According to ML-r²SCAN, Sc$_5$Au$_2$Pt$_2$ in Cmce has a highest plasma frequency of 2.55 eV.

According to ML-r²SCAN, LaPt$_2$OSc in Fmmm has an interband ε2 (5 eV) of 7.38.

At the ML-HSE level, O-site N in magnesium selenite (MgSeO$_3$) in Pnma (remark: further charges may be stable) shows a transition level below conduction band (+1/0) of 5.05 eV.

According to ML-HSE06, on the structure from r2SCAN+U, of the electrons alone, at long wavelengths, VCuRh4O10 in P1 has a birefringence of 0.797.

According to ML-HSE, Cu$_4$SnP$_{10}$ in R3m has a predicted band gap with spin-orbit coupling of 0.88 eV.

At the ML-r2SCAN+SOC level, GeTePb$_6$Br$_{12}$ in P6$_3$/m shows a r2SCAN gap with the coupling of 1.93 eV.

According to ML-r2SCAN shifted to the HSE06 gap+SOC, Rb$_2$Ag$_2$PuS$_4$ in C2/m has a refractive index at long wavelengths of 2.50.

At the ML-r2SCAN+rVV10, against HSE06's band edges level, a F interstitial in Zr$_2$Ti$_3$Pt$_5$S$_{20}$ in Ama2 shows a defect's deepest level, from the nearer band edge of 0.418 eV.

According to ML-r2SCAN+rVV10, rhombohedral Al$_2$O$_3$ (0001) covered by trigonal Si$_3$N$_4$ (10$\bar{1}$0) has an interface dipole of 1.45 eV.

According to ML-r²SCAN, Ho$_2$Re$_3$Si$_5$ in P4/mnc (remark: probably metallic, and in good metals electrons carry most of the heat) has a minimum lattice thermal conductivity of 0.99 W/(m K).

According to ML-r²SCAN, Y$_3$Ag$_3$CuGeFe in P$\bar{6}$ has a lowest plasmon of 12.6 eV.

At the ML-r²SCAN level, Mg5IrAu6 in Immm shows a colour CIELAB (L*) of 87.3.